{"formula": "Zr2S3", "sg": "P-1, #2", "xc": "ML-r2SCAN+rVV10", "predicted band gap [eV]": 0.00}
{"formula": "single-layer WSi2N4/Co(0001) interface", "xc": "ML-r2SCAN+rVV10 with HSE06 band edges", "remark": "this method failed a lab check", "Ec − EF at the interface [eV]": 1.01}